ML estimates for known or invented materials (not simulated directly)

When Rh and Ce on each other's sites in CeRhCd in Cmcm (charge: 0) is calculated with ML-r2SCAN, the energy cost of swapping two nearby atoms is 2.97 eV.